# A fitted model's guesses for real and hypothetical materials

ZrCrP (P-62m) by ML-DFT (r2SCAN) => average linear thermal expansion coefficient at room temperature 9.1 ×10⁻⁶ K⁻¹
URe3PN3 (Fm-3m) by ML-DFT (r2SCAN) => average linear thermal expansion coefficient at room temperature 4.9 ×10⁻⁶ K⁻¹
Sr4Lu9Bi4Pd5 (R-3m) by ML-DFT (r2SCAN) => average linear thermal expansion coefficient at room temperature 13.1 ×10⁻⁶ K⁻¹
LiZnBO3 (P-1) by ML-r2SCAN+rVV10, quasi-harmonic to first order => r²SCAN orientation-averaged coefficient of linear thermal expansion at room temperature 8.1 ×10⁻⁶ K⁻¹
ordered ZnGaAgTe1.5Se1.5 (C2/c) by ML-r2SCAN+rVV10 => average linear thermal expansion coefficient at room temperature 7.5 ×10⁻⁶ K⁻¹
Y6Mg23 (Fm-3m) by ML-r2SCAN, quasi-harmonic to first order => r²SCAN orientation-averaged coefficient of linear thermal expansion at room temperature 16.8 ×10⁻⁶ K⁻¹
Sc2MgB (Pmmn) by ML-r2SCAN, quasi-harmonic to first order => r²SCAN orientation-averaged coefficient of linear thermal expansion at room temperature 11.4 ×10⁻⁶ K⁻¹
Sc3Ni8Ag (R3m) by ML-r2SCAN, quasi-harmonic to first order => r²SCAN orientation-averaged coefficient of linear thermal expansion at room temperature 11.2 ×10⁻⁶ K⁻¹
Gd2ZrGa19Pd6Pt9 (P3m1) by ML-r2SCAN, quasi-harmonic to first order => r²SCAN orientation-averaged coefficient of linear thermal expansion at room temperature 10.6 ×10⁻⁶ K⁻¹
Hf3Cu5 (Cmcm) by ML-r2SCAN, quasi-harmonic to first order => r²SCAN orientation-averaged coefficient of linear thermal expansion at room temperature 11.2 ×10⁻⁶ K⁻¹
Sr2RhZn (P21/m) by ML-DFT (r2SCAN) => average linear thermal expansion coefficient at room temperature 15.5 ×10⁻⁶ K⁻¹
Zn3(LaO3)(PO4) (Cm) by ML-DFT (r2SCAN) => average linear thermal expansion coefficient at room temperature 7.4 ×10⁻⁶ K⁻¹